Machine-learning estimates, not calculations

| Formula | Theory | Remark | Work of separation [J/m²] |
|---|---|---|---|
| tetragonal MoSi2(110) grown on orthorhombic MgB4(001) | estimated r2SCAN+rVV10 | this method failed a lab check: work of separation | 2.92 |
| D022 NbGa3(001) grown on cubic RbI(110) | estimated r2SCAN+rVV10 | this method failed a lab check: work of separation | 0.42 |